Machine-learning estimates, not calculations

According to ML-estimated HSE06, Al on Ga's site next to I on N's site in wurtzite GaN has a binding energy for Al_Ga(0) + I_N(0) → Al_Ga–I_N(0) of 0.24 eV.

According to estimated HSE06, a complex of a carbon atom occupying a lanthanum site and niobium on the lanthanum site in hexagonal La2O3 in P-3m1 has a defect-pair binding energy for C_La(+1) + Nb_La(0) → C_La–Nb_La(+1) of 1.07 eV.

According to ML-predicted HSE06, a complex of Hf on the Ge site and W in place of one Ge atom in α-quartz GeO2 has a complex binding energy, Hf_Ge(0) + W_Ge(+1) → Hf_Ge–W_Ge(+1) of 0.29 eV.

At the estimated HSE06 level, the Hf_Si-P_O pair in α-quartz SiO2 in P3221 (remark: shallow levels aren't counted) shows a transition level above valence band (+3/+2) of 1.15 eV.

At the ML-estimated HSE06 level, the nearest-neighbour pair of a single Cd atom replacing Ca and Sn on the Ca sublattice in CaF2 in Fm-3m shows a binding energy (positive if they attract) (Cd_Ca(0) + Sn_Ca(-2) → Cd_Ca–Sn_Ca(-2)) of 0.61 eV.

At the estimated HSE06 level, a single Mg atom replacing Mo paired with Ta at a site normally held by Mo at nearest-neighbour distance in bulk 2H-MoS2 shows a stabilization energy of the pair in Mg_Mo(-3) + Ta_Mo(-1) → Mg_Mo–Ta_Mo(-4) of -1.3 eV.

At the surrogate HSE06 level, In on Sc's site next to interstitial Mn in bixbyite Sc2O3 shows a reaction energy gain for In_Sc(0) + Mn_i(+1) → In_Sc–Mn_i(+1) of 0.19 eV.

According to ML-HSE06, the Ba_Zr-Mn_i pair in m-ZrO2 has an equilibrium binding energy at mid-gap of 1.25 eV.

According to surrogate HSE06, substitutional yttrium on the gallium sublattice next to interstitial lithium in zinc-blende GaAs has an energy released by the reaction Y_Ga(0) + Li_i(+1) → Y_Ga–Li_i(+1) of 0.1 eV.

According to ML-HSE, vanadium (V, which isn't a vacancy) on Si's site next to interstitial Cl in 4H-SiC in P63mc has an association energy (vanadium_Si (q = 0) + Clᵢ (q = +1) -> (vanadium_Si–Clᵢ) (q = +1), energy cost of separating the pair) of 1.09 eV.

At the surrogate r2SCAN level, Re in interstitial configuration in the 0 charge state in SiGe, ordered as zinc blende (the real alloy is random) shows an energy barrier for diffusion (excluding formation) of 1.44 eV.

At the ML-estimated HSE06 level, the nearest-neighbour pair of substitutional Ta on the Hf site and N at an interstitial site in zircon-type HfSiO4 shows a E_B (neutral) of 2.8 eV.

At the ML-HSE06 level, the Ag_Ti-Ta_Ti pair in rutile TiO2 shows a pair binding energy (Ag_Ti(-3) + Ta_Ti(+1) → Ag_Ti–Ta_Ti(-2)) of 0.2 eV.

At the estimated HSE06 level, a complex of tantalum replacing an indium atom and an indium interstitial in zinc-blende InP (remark: shallow levels aren't counted) shows a +3/+1 level, VBM-referenced of 0.71 eV.

According to ML-HSE06, the Si interstitial directly beside Pd occupying one Si site in c-Si has a binding energy (positive if they attract) (Pd_Si(-1) + Si_i(0) → Pd_Si–Si_i(-1)) of 2.36 eV.

According to ML-HSE06, Se on S's site next to Zr on W's site in bulk 2H-WS2 has a binding energy associated with Se_S(0) + Zr_W(-2) → Se_S–Zr_W(-2) of -0.04 eV.

At the ML-estimated HSE06 level, Ni on Ge's site next to Sb on Ge's site in germanium shows a E_B (neutral) of 0.81 eV.

At the ML-HSE06 level, Li on Hf's site next to Ti on Hf's site in monoclinic HfO2 shows an energy lowering upon pairing, Li_Hf(0) + Ti_Hf(0) → Li_Hf–Ti_Hf(0) of 0.33 eV.

At the surrogate HSE06 level, diffusing Re interstitials with charge +1 in zinc-blende ZnSe shows an energy barrier for diffusion (excluding formation) of 1.21 eV.

At the ML-estimated HSE06 level, one C atom in place of a host S atom and a single B atom replacing Zn side by side in zinc-blende ZnS shows a binding energy of the complex formed via B_Zn(+1) + C_S(-2) → B_Zn–C_S(-1) of 1.68 eV.

According to ML-predicted HSE06, a nearest-neighbor pair of the O vacancy and substitutional C on the O sublattice in wurtzite ZnO in P63mc (remark: shallow levels aren't counted) has a transition level for 0/-1 relative to the VBM of 2.11 eV.

At the estimated HSE06 level, a Li atom at an interstitial site beside C replacing an O atom in θ-Al2O3 in C2/m shows a fixed-charge binding energy for C_O(-2) + Li_i(+1) → C_O–Li_i(-1) of 2.01 eV.

At the ML-predicted r2SCAN level, the +1 state of Fe(Mg) diffusing via V(Mg) in rock-salt MgO shows an activation energy for migration of 3 eV.

At the ML-HSE06 level, diffusing Cr interstitials, q = +2 in zinc-blende BAs shows a kinetic barrier to long-range diffusion of 1.78 eV.

At the ML-predicted HSE06 level, the S_O substitutional defect and Ta at a site normally held by In side by side in bixbyite In2O3 in Ia-3 (remark: shallow levels aren't counted) shows a transition level above valence band (+8/+4) of 0.35 eV.

At the ML-HSE06 level, a Cu_B substitution next to Si substituting for N in bulk hexagonal BN shows a binding energy (attraction positive) for Cu_B(-1) + Si_N(-1) → Cu_B–Si_N(-2) of 1.31 eV.

According to estimated HSE06, Hf migration by the vacancy mechanism in CdTe in F-43m (zinc-blende, on Cd's site, paired with a vacancy of Cd, charge 0) has a migration barrier of 1.36 eV.

At the ML-estimated HSE06 level, an extra Fe atom between lattice sites with one Si atom in place of a host Ga atom as its nearest neighbour in β-Ga2O3 in C2/m (remark: shallow levels aren't counted) shows a +2/+1 level, VBM-referenced of 3.35 eV.

At the ML-estimated r2SCAN level, Ge atom at an interstitial site, q = +1 in β-Si3N4 shows a long-range migration barrier of 0.25 eV.

At the ML-predicted HSE06 level, Ga on O's site next to interstitial O in bixbyite Y2O3 shows a pair binding energy (Ga_O(-1) + O_i(-2) → Ga_O–O_i(-3)) of -0.05 eV.

According to ML-r2SCAN, B_N bound to a nearest-neighbour N vacancy in WC-type TaN has a long-range migration barrier of 4.56 eV.

According to estimated HSE06, Sc on Al's site next to Zr on Al's site in zinc-blende AlAs has a binding energy (positive if they attract) (between neutral defects) of 0.12 eV.